Machine-learning estimates, not calculations

## copper (111)/C54-structured titanium disilicide (111) interface
ML-r²SCAN+rVV10 results
remark: this method has passed no lab check, and failed one on pairs that react
interface separation energy: 2.8 J/m2